Approximate values from a learned model for possibly hypothetical materials (not simulated directly):

According to ML-r2SCAN+rVV10, 1L-SnS in contact with WSi2 (110) has an unrelaxed separation energy per unit area of 1.51 J/m2. At the ML-PBEsol level, Na6Sr2PbO6 (sodium strontium lead oxide) (R-3) shows a heat of formation of -1.66 eV per atom. According to ML-r2SCAN+rVV10, the (310) surface of Y5CoTe4 (I4/m) has a surface energy per unit area of 0.71 J/m2. According to ML-r2SCAN+rVV10, a (0 1 1)-oriented surface of Y4CuTe8 (yttrium copper telluride) (Pc) has an E_vac − E_F of 5.07 eV. At the ML-HSE06 level, Sr8P5I (I-4) shows an estimated electronic band gap of 2.27 eV. At the ML-r²SCAN level, the NiSb2–GaAs (001) interface shows an energy per unit interface area of 0.88 J/m2. According to ML-r²SCAN, La13Y2Sc2Ga3Ni2 (Immm) has an unscreened plasma frequency of 1.88 eV. According to ML-r²SCAN, a neutral Ca vacancy (V(Ca)) in Ca-Ag-Ni compound CaAg2Ni3 (P6/mmm) (Ca-rich) has a defect formation enthalpy ΔH_f of 3.58 eV. At the ML-r²SCAN level, CaSn2S3 (calcium tin sulfide) (P-3m1) shows a high-frequency dielectric constant ε_∞ (r2SCAN) of 11.1. According to ML-HSE06, Ge–As–Te–Se glass (20 at.% Ge, 3 at.% As, 17 at.% Te and 60 at.% Se) (remark: a learned potential made the glass) has an estimated electronic band gap ignoring tail states of 2.05 eV. At the ML-r2SCAN with HSE06 band edges level, the Zr2Ga–SiGe (001) interface (remark: this method failed a lab check) shows an electron injection barrier of 0.46 eV. At the ML-r2SCAN, quasi-harmonic to first order level, the Ca-Hf-In-Pd compound CaHfIn9Pd11 (P4/mmm) shows a direction-averaged linear expansion coefficient α_L(300 K) computed with the r2SCAN functional of 16.5 ppm/K. At the ML-r2SCAN with hybrid band edges level, Y0.6Dy0.4O1.29N0.14 in contact with Ge (remark: a learned potential made the glass; this method failed a lab check; 4f levels left out) shows a conduction band offset (insulator minus the semiconductor) of 2.19 eV. At the ML-HSE06 level, RbCu2Cl3 (rubidium copper chloride) (Cmcm) shows a clamped-ion dielectric permittivity ε(∞) of 3.05. At the ML-r²SCAN level, the Zr-W-Mo-Re compound Zr4W3Mo3Re2 (C2/m) shows a bulk modulus K of 226 GPa. At the ML-r2SCAN+rVV10 level, P-3m1 CaCd2As2(0001) on P42/nmc HfO2(101) (remark: this method failed a lab check) shows a work per unit area to separate the interface into two free surfaces of 0.62 J/m2.